# Neural-network predictions (not calculations)

With ML-r2SCAN+rVV10, we obtain for non-crystalline InSnZnO$_x$ (In:Sn:Zn = 85:9:6) (remark: a learned potential made the glass) a dens. of 6.83 g cm⁻³.